Formula & Symmetry & System & Functional & Remark & Result \\
\hline
ordered Sb2Se0.75S2.25 & P-1, #2 & S-site N, in the growth that favours it most & ML-r2SCAN+rVV10 with HSE06 band edges & further charges may be stable & energy of defect formation with the Fermi level at the gap centre 2.13 eV \\
Zn2Ge2AsP3 & C2 & Al on Zn's site, in the growth that favours it most & ML-r2SCAN with HSE06 band edges & further charges may be stable & energy of defect formation with the Fermi level at the gap centre 0.53 eV \\
TeO(GeO4) & P-42c & F on O's site, in the growth that favours it most & ML-r2SCAN+rVV10 with HSE06 band edges & further charges may be stable & energy of defect formation with the Fermi level at the gap centre -0.08 eV \\
ordered AgInTe0.5Se1.5 & C2, #5 & Ag-site Ge, in the growth that favours it most & ML-r2SCAN+rVV10 with HSE06 band edges & further charges may be stable & energy of defect formation with the Fermi level at the gap centre 0.89 eV \\
InAlO3 & Pna21, #33 & Al-site Co, in the growth that favours it most & ML-r2SCAN with HSE06 band edges & further charges may be stable & energy of defect formation with the Fermi level at the gap centre 0.53 eV \\
SnAg2Te2Se & Cmc21, #36 & B interstitial & an ML model of the study of a defect (r2SCAN+rVV10, against HSE06's band edges) & further charges may be stable & defect formation energy (DFE) with EF at the center of the band gap, under defect-favoring growth conditions 2.48 eV \\
ordered Ba1.5Ca0.5Si & Ibam, #72 & Ba-site La, in the growth that favours it most & ML-r2SCAN with HSE06 band edges & further charges may be stable & energy of defect formation with the Fermi level at the gap centre -0.11 eV \\
SrTaSbO6 & P-31c & Cr on Ta's site, in the growth that favours it most & ML-r2SCAN with HSE06 band edges & further charges may be stable & energy of defect formation with the Fermi level at the gap centre 0.93 eV \\
Sb2S3 & Pnma, #62 & Sb-site O, in the growth that favours it most & ML-r2SCAN+rVV10 with HSE06 band edges & further charges may be stable & energy of defect formation with the Fermi level at the gap centre 1.13 eV \\
GaP & P63mc, #186 & Ga-site Si & an ML model of the study of a defect (r2SCAN, against HSE06's band edges) & further charges may be stable & defect formation energy (DFE) with EF at the center of the band gap, under defect-favoring growth conditions 0.34 eV \\
MgZn2N2 & P-3m1 & interstitial H, in the growth that favours it most & ML-r2SCAN with HSE06 band edges & further charges may be stable & energy of defect formation with the Fermi level at the gap centre 0.71 eV \\
GaBiTeO6 & P312, #149 & Te on the Ga site, in the growth that favours it most & ML-r2SCAN with HSE06 band edges & further charges may be stable & energy of defect formation with the Fermi level at the gap centre 1.59 eV \\